Machine-learning estimates, not calculations

crystal; case; theory; binding energy of the pair in charge state +2 [eV]
monoclinic HfO2; complex of a Ti atom occupying a Hf site and substitutional W on the Hf sublattice; surrogate HSE06; 0.22